Ba2Ga6O11 (Pnnm) by ML-r²SCAN => single-crystal elastic constant C33 202 GPa
Sc2VPuN4 (P2/m) by ML-r²SCAN => single-crystal elastic constant C33 389 GPa
Sr4Rh2CuIn (P-6m2) by ML-r²SCAN+rVV10 => single-crystal elastic constant C33 27 GPa
Ca4PdZn (P4/mmm) by ML-r²SCAN => single-crystal elastic constant C33 44 GPa
CeRhLu (P-62m) by ML-r²SCAN => single-crystal elastic constant C33 109 GPa
La3CuAu2 (P2/m) by ML-r²SCAN => single-crystal elastic constant C33 86 GPa
BaSr7Be32S5O35 (C2) by ML-r²SCAN => single-crystal elastic constant C33 210 GPa
Cs2Pt2Hf3S8 (C2/m) by ML-r²SCAN+rVV10 => single-crystal elastic constant C33 79 GPa
CuNi2WO6 (P1) by ML-r²SCAN+U => single-crystal elastic constant C33 233 GPa
KBi3O4Br2 (Amm2) by ML-r²SCAN => single-crystal elastic constant C33 43 GPa
K3Ti6Tl4Te6 (Immm) by ML-r²SCAN => single-crystal elastic constant C33 52 GPa
Cs3V3SnPb2S12 (P-6m2) by ML-r²SCAN+rVV10 and r²SCAN => single-crystal elastic constant C33 37 GPa
CaSb2F12 (I41/a) by ML-r²SCAN+rVV10 => single-crystal elastic constant C33 43 GPa
CaPdTl (P-62m) by ML-r²SCAN => single-crystal elastic constant C33 78 GPa
Ir2TiPd (I4/mmm) by ML-r²SCAN => single-crystal elastic constant C33 401 GPa
ordered Hg0.5Cd0.5Te (Pbcn) by ML-r²SCAN+rVV10 => single-crystal elastic constant C33 37 GPa